Machine-learning estimates, not calculations

| compound | method | remark | result |
|---|---|---|---|
| LaSn$_3$(100)/GdNbO$_4$(010) interface | ML-predicted r2SCAN+rVV10 | this method failed a lab check: work of separation | separation work 0.96 J m-2 |
| Rh(001) on a LaB$_6$(111) substrate | ML-predicted r2SCAN+rVV10 | this method has passed no lab check, and failed one on pairs that react | ideal work of separation (W$_{sep}$) 3.45 J m-2 |
| CuAu$_3$(111)/ScAl$_3$(100) interface | ML-predicted r2SCAN+rVV10 | - | separation work 2.95 J m-2 |
| P63/mmc Mg(0001) on Pm-3n Mo3Ge(110) | ML-predicted r2SCAN+rVV10 | - | separation work 2.69 J m-2 |
| Fd-3m LuRh2(100) on I4/mmm Y2BiO2(001) | ML-predicted r2SCAN+rVV10 | - | separation work 2.97 J m-2 |
| Rh(001) on a MgB$_2$(10$\bar{1}$1) substrate | ML-predicted r2SCAN+rVV10 | this method has passed no lab check, and failed one on pairs that react | ideal work of separation (W$_{sep}$) 4.47 J m-2 |
| NdCd(111)/MnIr(112) interface | ML-predicted r2SCAN+rVV10 | - | separation work 3.28 J m-2 |
| Ti$_5$Si$_3$(10$\bar{1}$0)/Pd$_4$S(001) interface | ML-predicted r2SCAN+rVV10 | - | separation work 4.75 J m-2 |
| Fm-3m NiSi2(111) on Fd-3m Si(110) | ML-predicted r2SCAN+rVV10 | this method failed a lab check: work of separation | separation work 2.07 J m-2 |
| TaN(11$\bar{2}$0) [P$\bar{6}$2m]/NbO(100) interface | ML-predicted r2SCAN+rVV10 | - | separation work 5.05 J m-2 |
| Ti$_3$Se$_4$(10$\bar{1}$0)/HfB$_2$(10$\bar{1}$1) interface | ML-predicted r2SCAN+rVV10 | - | separation work 1.79 J m-2 |
| TbTe(100)/V$_3$B$_4$(001) interface | ML-predicted r2SCAN+rVV10 | - | separation work 2.34 J m-2 |